Rough figures, taken from calculations and perturbed at random

According to approximate HSE06, substitutional Al on the Hf sublattice next to a Ta atom occupying a Hf site in monoclinic HfO2 (P21/c) (remark: the host may rearrange around Al_Hf–Ta_Hf(+2); the host may rearrange around Al_Hf(+1)) has a binding energy of the pair in charge state +2 of -0.25 eV.
According to approximate HSE06, Cu on Ga's site next to N on As's site in zinc-blende GaAs (F-43m) has a binding energy of the -1 complex of 0.24 eV.
At the approximate HSE06 level, substitutional Ge on the Al sublattice next to Zn in place of one Al atom in wurtzite AlN (P63mc) shows a binding energy evaluated at the conduction band's bottom of -0.17 eV.
At the approximate HSE06 level, B on Si's site next to N on O's site in quartz (SiO2) (P3221) shows an association energy for B_Si(0) + N_O(+1) → B_Si–N_O(+1) of 3.09 eV.
According to approximate r2SCAN, La atom at an interstitial site in the +3 charge state in CaF2 (fluorite-type) has an activation energy for migration (in all three dimensions) of 3.56 eV.
At the approximate HSE06 level, the Ga_Si-H_i pair in zinc-blende SiGe (F-43m) (an ordered alloy) shows a binding energy, neutral complex from neutral partners of 0.97 eV.
According to approximate HSE06, one P atom in place of a host Si atom in the first coordination shell of Mg on the Si sublattice in 4H-SiC has a binding energy with the Fermi level at the valence band's top of -0.05 eV.
According to approximate HSE06, Sc at a site normally held by Hf as a nearest neighbour of Sr on the Hf sublattice in Hf0.5Zr0.5O2 in hafnia's polar orthorhombic form, with Hf and Zr in alternate (001) planes has a complex binding energy, Sc_Hf(0) + Sr_Hf(0) → Sc_Hf–Sr_Hf(0) of 0.44 eV.
According to approximate HSE06, a nearest-neighbor pair of a missing O atom and Al substituting for Sc in bixbyite Sc2O3 has a stabilization energy of the pair in Al_Sc(0) + v_O(+1) → Al_Sc–v_O(+1) of 0.37 eV.
According to approximate HSE06, Al on Si's site next to La on Hf's site in hafnon, HfSiO4 (remark: Al_Si–La_Hf can rearrange into a lower defect) has a +1/0 transition level relative to the CBM (downward) of 7.9 eV.
At the approximate HSE06 level, a complex of Ca replacing an Y atom and a vacant O site in bixbyite Y2O3 shows a transition level above valence band (0/-1) of 4.69 eV.
At the approximate r2SCAN level, the Hf_La–V_La complex, q = -2 in La2O3 (hexagonal) shows a diffusion barrier (within the (0 0 1) plane) of 2.14 eV.
At the approximate HSE06 level, Y on Al's site next to Zr on Al's site in α-Al2O3 (remark: some electrons of Y_Al–Zr_Al(-2) may be the host's own) shows a pair binding energy (Y_Al(0) + Zr_Al(-1) + e⁻ → Y_Al–Zr_Al(-2)) of 1.33 eV.
According to approximate r2SCAN, interstitially diffusing H, q = +1 in cubic BN has an activation energy for migration (in all three dimensions) of 0.84 eV.
At the approximate HSE06 level, C occupying one Si site adjacent to the Si vacancy in beta-Si3N4 (remark: the host may rearrange around C_Si–v_Si(-1); the host may rearrange around C_Si–v_Si(-2); C_Si–v_Si can rearrange into a lower defect) shows a E_C − ε(-1/-2) of 3.64 eV.
According to approximate HSE06, Y at a site normally held by Ge and the Hf_Ge substitutional defect on neighbouring sites in quartz-type GeO2 (remark: Hf_Ge–Y_Ge(0) is lower with its parts further apart; Hf_Ge–Y_Ge(-1) is lower with its parts further apart) has a (0/-1) level measured from the valence band maximum of 2.83 eV.
At the approximate HSE06 level, a F atom occupying an O site next to Si in place of one Al atom in rhombohedral perovskite LaAlO3 shows a binding energy (positive if they attract) (F_O(+1) + Si_Al(+1) → F_O–Si_Al(+2)) of -0.04 eV.
According to approximate HSE06, the La_Zr-H_i complex in monoclinic ZrO2 has a binding energy (positive if they attract) (La_Zr(-1) + H_i(+1) → La_Zr–H_i(0)) of 0.07 eV.
At the approximate HSE06 level, a Si vacancy next to a Li atom at an interstitial site in silicon (remark: the atom fills the vacancy) shows a binding energy of the neutral pair of 1.96 eV.
At the approximate HSE06 level, In on Sn's site next to N on O's site in alpha-SnO shows a transition level for -1/-2 relative to the VBM of 0.75 eV.
According to approximate HSE06, the O_S-H_i complex in bulk 2H-MoS2 has a binding energy (positive if they attract) (Fermi level at mid-gap) of 1.02 eV.
According to approximate HSE06, the Si_Al-Si_Al pair in zinc-blende AlAs has a neutral-state association energy of -0.13 eV.
According to approximate HSE06, a vacant O site next to a V_O vacancy in zircon, ZrSiO4 has a +4/+1 charge-state transition energy above the VBM of 3.27 eV.
According to approximate HSE06, a nearest-neighbor pair of a F interstitial and interstitial F in diamond-cubic Ge (Fd-3m) has a (0/-2) level measured from the valence band maximum of 0.04 eV.